Output of a DFT surrogate for real and hypothetical materials:

ZrNiC2 (Amm2) by ML-r2SCAN -> TD 655 K
GaSc4Se2Te (P2/m, no. 10) by ML-r2SCAN -> TD 347 K
In2MnPd8 (C2/m, no. 12) by ML-r2SCAN -> TD 276 K
Be3Pd2Sr (P6/mmm, no. 191) by ML-r2SCAN -> TD 353 K
SrAlSiH (P3m1) by ML-r2SCAN -> TD 464 K
F7RbXe (P2_13, no. 198) by ML-r2SCAN -> TD 187 K
F7PrSn (P2_1, no. 4) by ML-r2SCAN -> TD 313 K
Ba3Cd4Mn2Zr2 (P4mm, no. 99) by ML-r2SCAN -> TD 192 K
CoIn2O6Sn2 (Cmme, no. 67) by ML-r²SCAN+U+rVV10 -> TD 334 K
Ba3Ca2Fe4Pt14Y (R-3m, no. 166) by ML-r2SCAN -> TD 249 K
NbRuS4 (Pnma, no. 62) by ML-r²SCAN+rVV10 -> TD 304 K
Cu2La3NiSn3 (P-62m, no. 189) by ML-r2SCAN -> TD 255 K
Cu2GeSSe3Sr (P1, no. 1) by ML-r²SCAN+rVV10 -> TD 229 K
Ca2Cu3Mg2 (C2/m, no. 12) by ML-r2SCAN -> TD 294 K
Os2Sm (P6_3/mmc, no. 194) by ML-r2SCAN -> TD 203 K
Al2C2Cr3V (R3m, no. 160) by ML-r2SCAN -> TD 723 K
CaCr2O8Si2 (P-1, no. 2) by ML-r²SCAN+U -> TD 658 K
LaSnSi2 (P-3m1) by ML-r2SCAN -> TD 270 K
SrY3Se4 (Cmmm) by ML-r²SCAN+rVV10 -> TD 306 K
BGa2Te (I-42d, no. 122) by ML-r2SCAN -> TD 317 K
Ba3Cu4Sr (P-6m2, no. 187) by ML-r²SCAN+rVV10 -> TD 137 K
BaO16V6 (P-1, no. 2) by ML-r²SCAN+U -> TD 416 K
AgAuBaZn (R3m, no. 160) by ML-r2SCAN -> TD 172 K
MnSb4Y2 (P-4m2, no. 115) by ML-r²SCAN+rVV10 -> TD 246 K
Ni5Y2Zn12 (R-3m, no. 166) by ML-r2SCAN -> TD 354 K
GaLiN3Nb (P2_1, no. 4) by ML-r2SCAN -> TD 495 K
Cu3Mn13Rh12TaZr (Fmm2, no. 42) by ML-r2SCAN -> TD 391 K
LaO2PaPb (I4mm, no. 107) by ML-r2SCAN -> TD 242 K
Al16Ir12PbSn3Y8 (P-4m2, no. 115) by ML-r2SCAN -> TD 265 K
AuClInK (Amm2, no. 38) by ML-r²SCAN+rVV10 -> TD 161 K
H16C19S3N4 (Aea2) by ML-r²SCAN+rVV10 -> TD 277 K
Al3Co2Fe14Ir2La (P4mm, no. 99) by ML-r2SCAN -> TD 396 K